Rough figures, taken from calculations and perturbed at random

Task: estimate the approximate HSE06 result for the Cd$_\text{Ga}$–Li$_\text{Ga}$ complex in wurtzite GaN [No. 186].
Answer: pair binding energy for Cd$_\text{Ga}^{1-}$ + Li$_\text{Ga}^{1-}$ ⇌ (Cd$_\text{Ga}$–Li$_\text{Ga}$)$^{2-}$ (energy cost of separating the pair) -0.1 eV

Q: What does approximate r2SCAN give for vacancy-mediated Sr diffusion on the Hf sublattice in polar orthorhombic HfO$_{2}$ (-6 charge state)?
A: The migration barrier along [0 0 1] is 2.83 eV.

Q: What does approximate HSE06 give for F on O's site next to W on Hf's site in HfZrO4 [Pc] (an ordered alloy)?
A: The transition level ε(0/1-) measured from the VBM is 4.24 eV.

Task: estimate the approximate HSE06 result for the O$_\text{i}$–O$_\text{i}$ complex in bixbyite In$_{2}$O$_{3}$ [No. 206].
Answer: pair binding energy for O$_\text{i}^{0}$ + O$_\text{i}^{1+}$ ⇌ (O$_\text{i}$–O$_\text{i}$)$^{1+}$ (energy cost of separating the pair) 0.41 eV